Approximate values from a learned model (not simulated directly).

| Crystal | Space group | System | Functional | Remark | Result |
|---|---|---|---|---|---|
| Zr3Cu/a-ZrO2 interface, with 4.5 interfacial O atoms per nm² | - | - | ML-r²SCAN | a learned potential made the glass; this method failed a lab check | gate electrode EWF 3.62 eV |
| Fm-3m Cu(100) on Ibam SiS2(010) | - | - | ML-r2SCAN+rVV10 with HSE06 band edges | this method failed a lab check | n-type Schottky barrier height 1.15 eV |
| bilayer CaHBr | - | - | ML-r2SCAN+rVV10 | this method failed a lab check | ideal work of separation 0.278 J m-2 |
| CdSe/In0.4375Al0.1875Ga0.375As heterojunction, coherently strained to (001)-oriented AlAs0.75Sb0.25 | - | - | ML-HSE06+SOC | this method failed a lab check | Ev(first layer) - Ev(second layer) -0.62 eV |
| ZrZnNiGaCu4 | I4mm | (116) surface | ML-r²SCAN | - | surface energy per unit area 1.64 J m-2 |
| BaLaAg3 | Cmcm | - | ML-r²SCAN | - | plasma frequency 2.98 eV |
| BaB2TeO6 | R-3m | - | ML-r²SCAN | - | static relative permittivity 19.5 |
| glassy Si0.92Al0.08O1.377N0.388 | - | - | ML-r2SCAN+rVV10 | a learned potential made the glass | gravimetric density 2.48 g/cc |
| OsGa2 | Fddd | - | ML-r²SCAN | - | ε∞ 22.1 |
| glassy Si0.59Al0.27B0.14O0.753N0.695 | - | - | ML-r2SCAN+rVV10 | a learned potential made the glass | gravimetric density 2.74 g/cc |
| CsRbSn2As2 | P3m1 | interstitial As, in the growth that favours it most | ML-r2SCAN+rVV10 with HSE06 band edges | further charges may be stable | midgap formation energy 1.48 eV |
| CdMoN2 | P63/mmc | - | ML-GGA-PBEsol | - | ρ(300 K) 35.4 μΩ·cm |
| Ta3Rh4In2Sb3 | P-43m | - | ML-GW (G0W0@HSE06) | - | predicted E_gap 0.98 eV |
| Ta2As2Se | P21/m | - | ML-r²SCAN | - | ρ(300 K) 100 μΩ·cm |
| monolayer MoSe2/VSe2 | - | - | ML-r2SCAN+rVV10 | - | work per unit area to rigidly separate the interface 0.32 J m-2 |
| SrHf0.5Sn0.5O3/BaHf0.75Sn0.25O3 on SrZrO3(001) | - | - | an ML model of a dielectric-dependent hybrid+SOC | this method failed a lab check | Ec(second layer) - Ec(first layer) -0.27 eV |
| GaMn3GeTe5 | R3m | - | ML-r2SCAN+rVV10 | - | bulk elastic modulus 39.2 GPa |
| SrCu4O3 | Pbcn | single Cu ↔ Sr site swap, charge: 0 | ML-r²SCAN | - | antisite pair formation energy (nearby sites) 2.17 eV |
| Cs2CeF6 | P-3m1 | - | ML-r²SCAN | - | hole effective mass mh* 13.5 m_0 |
| ReO3/ZnSe(110) Schottky contact | - | - | ML-r2SCAN with HSE06 band edges | this method failed a lab check | n-type Schottky barrier height 1.83 eV |
| TbNiSb(100)/cubic SrZrO3(100), fit 4 | - | - | ML-r2SCAN+rVV10 | this method failed a lab check | work of separation W_sep 1.58 J m-2 |
| a-Ca69Ni31 | - | - | ML-r²SCAN | a learned potential made the glass; the modulus is about 15% above a fully relaxed glass's | elastic modulus 24.0 GPa |
| La5Bi4Se | Immm | - | ML-GGA-PBEsol | - | shear modulus μ 30.3 GPa |
| Bi2Se3(0001)/IrSb3(110) | - | - | ML-r2SCAN+rVV10 | this method failed a lab check | work of separation W_sep 0.68 J m-2 |
| Y2CuSe | Cmcm | neutral Cu vacancy, copper-rich environment | ML-r²SCAN | - | ΔEf 1.00 eV |
| Zr5SbP2 | I4/mcm | - | ML-r²SCAN | - | shear modulus μ 81 GPa |
| amorphous Sb45As13P11Te31 | - | - | ML-r2SCAN with HSE06's shift | a learned potential made the glass; this method failed a lab check | predicted Tauc bandgap Eg 0.38 eV |
| SrHCl bilayer | - | - | ML-r2SCAN+rVV10 | this method failed a lab check | ideal work of separation 0.374 J m-2 |
| Ni(111)/Ca-terminated orthorhombic perovskite-type CaZrO3(010) | - | - | ML-r2SCAN+rVV10 | this method failed a lab check | work of separation W_sep 1.38 J m-2 |
| glassy 48.4GeO2·23.2ZnO·23.2SnO2·5.3In2O3 | - | - | ML-r2SCAN+rVV10 | a learned potential made the glass | gravimetric density 5.37 g/cc |
| largely disordered LuV/a-Al2O3 interface | - | - | ML-r²SCAN | a learned potential made the glass | unrelaxed Wad 4.32 J m-2 |
| V11Zn2PdRu4 | P2/m | - | ML-r²SCAN | - | predicted E_gap 0.00 eV |